Surrogate-model predictions

β-Ga2O3 (C2/m), interstitial H next to interstitial Ni; estimated HSE06; binding energy (positive if they attract) (H_i(+1) + Ni_i(0) → H_i–Ni_i(+1)): 0.26 eV
alpha-gallium mononitride, Be substituting for Ga adjacent to Ni substituting for Ga; estimated HSE06; binding energy (positive if they attract) (Be_Ga(0) + Ni_Ga(0) → Be_Ga–Ni_Ga(0)): 0.47 eV
zinc-blende cadmium(II) telluride, diffusion of Cd-site Sn via Cd vacancies, 2- charge state; ML-HSE06; migration barrier: 1.41 eV
orthorhombic nickel monosilicide, diffusion of Si-site Mn via Si vacancies; estimated r2SCAN; migration barrier: 1.74 eV
ZrO2 (P21/c), N migration by the vacancy mechanism, monoclinic, on O's site, paired with a vacancy of O, charge +3; ML-predicted r2SCAN; migration barrier: 1.81 eV
monoclinic hafnium dioxide (P2_1/c, monoclinic), O vacancy adjacent to Li at an interstitial site; estimated HSE06 (remark: shallow levels aren't counted); transition level above valence band (+3/+1): 3.4 eV
CuAu-I ordered In0.5Ga0.5As (P-4m2, tetragonal), Zn substituting for Ga adjacent to Mn at an interstitial site, an ordered alloy; estimated HSE06 (remark: shallow levels aren't counted); transition level above valence band (+1/0): 0.58 eV
hexagonal lanthanum(III) oxide, diffusion of interstitial Ta, 3+ charge state; ML-HSE06; migration barrier: 1.94 eV
cubic Y2O3 (Ia-3), Ca on Y's site next to Cl on O's site; ML-estimated HSE06; binding energy (positive if they attract) (Ca_Y(0) + Cl_O(+1) → Ca_Y–Cl_O(+1)): 0.76 eV
zinc-blende Si0.5Ge0.5, In substituting for Si adjacent to P substituting for Si, an ordered alloy; estimated HSE06; binding energy (positive if they attract) (Fermi level at the conduction band's bottom): 0.33 eV
alpha-quartz germanium oxide (P3_121, trigonal), Ge-on-O antisite defect adjacent to In substituting for Ge; ML-HSE06 (remark: shallow levels aren't counted); transition level above valence band (+3/+2): 1.26 eV
wurtzite aluminium nitride, K substituting for Al adjacent to Te substituting for N; ML-estimated HSE06; binding energy (positive if they attract) (K_Al(+1) + Te_N(+2) → K_Al–Te_N(+3)): 3 eV
anatase titanium(IV) oxide (I4_1/amd, tetragonal), Cl substituting for O adjacent to Fe at an interstitial site; ML-predicted HSE06 (remark: shallow levels aren't counted); transition level above valence band (+4/+3): 1.45 eV
4H-carborundum (P6_3mc, hexagonal), Ag substituting for Si adjacent to vanadium substituting for Si; estimated HSE06; binding energy (positive if they attract) (Ag_Si(-1) + vanadium_Si(0) → Ag_Si–vanadium_Si(-1)): 0.94 eV
diamond-cubic carbon, diffusion of C-site O via C vacancies, 1+ charge state; ML-estimated r2SCAN; migration barrier: 6.27 eV
alpha-aluminium oxide, F substituting for O adjacent to Ta substituting for Al; estimated HSE06 (remark: shallow levels aren't counted); transition level above valence band (+3/+2): 4.13 eV
molybdenite (molybdenum(IV) sulfide) (P6_3/mmc, hexagonal), Fe substituting for Mo adjacent to N substituting for S; ML-HSE06 (remark: shallow levels aren't counted); transition level above valence band (0/-1): 0.34 eV
cubic boron nitride, Ag substituting for B adjacent to Mg substituting for B; ML-estimated HSE06; binding energy (positive if they attract) (Fermi level at mid-gap): -0.5 eV
zircon-type hafnium(IV) silicate, Ga substituting for Hf adjacent to Ti substituting for Si; surrogate HSE06; binding energy (positive if they attract) (between neutral defects): 0.51 eV
wurtzite beryllium monoxide, diffusion of interstitial Pd, 1+ charge state; estimated r2SCAN; migration barrier: 0.89 eV
Si3N4 (P63/m), In migration by the interstitial mechanism, β-phase, charge +3; ML-estimated HSE06; migration barrier: 0.15 eV
rhombohedral perovskite lanthanum aluminum oxide, O vacancy adjacent to Fe at an interstitial site; ML-HSE06; binding energy (positive if they attract) (between neutral defects): 0.86 eV
elemental silicon-I, Cu at an interstitial site adjacent to vanadium at an interstitial site; ML-HSE06 (remark: shallow levels aren't counted); transition level above valence band (+1/0): 0.69 eV
diamond-cubic germanium, substitutional As dopant adjacent to Na at an interstitial site; ML-HSE06; binding energy (positive if they attract) (Fermi level at the conduction band's bottom): 0.11 eV
tetragonal rutile tin(IV) oxide, As substituting for Sn adjacent to N substituting for O; ML-HSE06; binding energy (positive if they attract) (As_Sn(+1) + N_O(+5) → As_Sn–N_O(+6)): -0.31 eV
2H-tungsten(IV) selenide, S substituting for Se adjacent to H at an interstitial site; estimated HSE06; binding energy (positive if they attract) (S_Se(0) + H_i(+1) → S_Se–H_i(+1)): 0.23 eV
zirconium(IV) silicate (ZrSiO4) (I4_1/amd, tetragonal), K substituting for Zr adjacent to Mg substituting for Si; surrogate HSE06; binding energy (positive if they attract) (K_Zr(-1) + Mg_Si(0) → K_Zr–Mg_Si(-1)): 1.77 eV
bixbyite indium sesquioxide, F substituting for O adjacent to Li substituting for In; ML-predicted HSE06; binding energy (positive if they attract) (F_O(+1) + Li_In(-1) → F_O–Li_In(0)): 1.03 eV
zinc-blende gallium(III) antimonide (F-43m, cubic), Ag substituting for Ga adjacent to O substituting for Sb; surrogate HSE06 (remark: shallow levels aren't counted); transition level above valence band (0/-1): 0.07 eV
wurtzite zinc monoxide, diffusion of Zn-site Fe via Zn vacancies, 2- charge state; ML-estimated r2SCAN; migration barrier: 1.03 eV
SiO2 (P3221), Br migration by the vacancy mechanism, α-quartz, on O's site, paired with a vacancy of O, charge +1; estimated HSE06; migration barrier: 5.11 eV
3C-gallium monophosphide, Cl substituting for P adjacent to N substituting for P; ML-HSE06 (remark: shallow levels aren't counted); transition level below conduction band (+2/+1): 0.93 eV